Surrogate-model predictions

film of MoS₂(0001) (R3m) on AlP(100) (F-43m) by ML-predicted r2SCAN+rVV10 => work of separation (WoS) 0.34 J/m²
R-3m Sr2NBr(10-14) on P63/mmc GaS(0001) by ML-predicted r2SCAN+rVV10 => work of separation (WoS) 0.41 J/m²
R-3m SmSI(0001) on Cmcm AgCuS(010) by ML-predicted r2SCAN+rVV10 => work of separation (WoS) 0.19 J/m²
film of ZnCl₂(100) (Pna2₁) on KrF₂(101) (I4/mmm) by ML-predicted r2SCAN+rVV10 => work of separation (WoS) 0.22 J/m²